ML-r²SCAN+rVV10 predicts that the Ni(100)/1L PbI<sub>2</sub> contact has a rigid work of separation of 1.82 J m-2.

ML-r²SCAN+rVV10 gives the NiTe<sub>2</sub>/1L MoSi<sub>2</sub>N<sub>4</sub> contact a rigid work of separation of 0.29 J m-2.

ML-r²SCAN+rVV10 predicts that the Pd(111)/1L GaSe contact has a rigid work of separation of 1.13 J m-2.

ML-r²SCAN+rVV10 predicts that monolayer HfSe2 on ZrN(100) has a rigid work of separation of 1.46 J m-2.

ML-r²SCAN+rVV10 predicts that monolayer MoS2 on Ti(10-10) has a rigid work of separation of 4.26 J m-2.

ML-r²SCAN+rVV10 gives monolayer GeS on Al(100) a rigid work of separation of 0.58 J m-2.

ML-r²SCAN+rVV10 predicts that the ZrC(100)/1L HfSe<sub>2</sub> contact has a rigid work of separation of 0.69 J m-2.

ML-r²SCAN+rVV10 predicts that the In(001)/1L MoSe<sub>2</sub> contact has a rigid work of separation of 0.41 J m-2.

ML-r²SCAN+rVV10 gives the VN(100)/1L WSSe (S side down) contact a rigid work of separation of 0.60 J m-2.

ML-r²SCAN+rVV10 predicts that the In(101)/1L PdSe<sub>2</sub> contact has a rigid work of separation of 0.63 J m-2.

ML-r²SCAN+rVV10 gives the Pb(111)/1L PdSe<sub>2</sub> contact a rigid work of separation of 0.48 J m-2.

ML-r²SCAN+rVV10 gives the As(0001)/1L BiOI contact a rigid work of separation of 0.23 J m-2.

ML-r²SCAN+rVV10 predicts that monolayer HfSe2 on TiC(100) has a rigid work of separation of 0.48 J m-2.

ML-r²SCAN+rVV10 predicts that monolayer HfS2 on NbSe2 has a rigid work of separation of 0.26 J m-2.

ML-r²SCAN+rVV10 predicts that the Pb(100)/1L SnSe<sub>2</sub> contact has a rigid work of separation of 0.65 J m-2.

ML-r²SCAN+rVV10 predicts that monolayer ZrNCl on ZrC(100) has a rigid work of separation of 0.52 J m-2.

ML-r²SCAN+rVV10 gives the Rh(111)/1L SnS contact a rigid work of separation of 2.05 J m-2.

ML-r²SCAN+rVV10 predicts that the CoSi<sub>2</sub>(110)/1L WS<sub>2</sub> contact has a rigid work of separation of 0.45 J m-2.

ML-r²SCAN+rVV10 predicts that the Ru(0001)/1L WSi<sub>2</sub>N<sub>4</sub> contact has a rigid work of separation of 0.50 J m-2.

ML-r²SCAN+rVV10 predicts that the Al(111)/1L BiOCl contact has a rigid work of separation of 0.26 J m-2.

ML-r²SCAN+rVV10 predicts that the Os(0001)/1L PdS<sub>2</sub> contact has a rigid work of separation of 2.79 J m-2.

ML-r²SCAN+rVV10 gives monolayer WSSe (S side down) on Ti2CCl2 a rigid work of separation of 0.29 J m-2.

ML-r²SCAN+rVV10 predicts that monolayer HfSe2 on NbC(100) has a rigid work of separation of 0.84 J m-2.

ML-r²SCAN+rVV10 gives the HfSiS/1L MoSi<sub>2</sub>N<sub>4</sub> contact a rigid work of separation of 0.32 J m-2.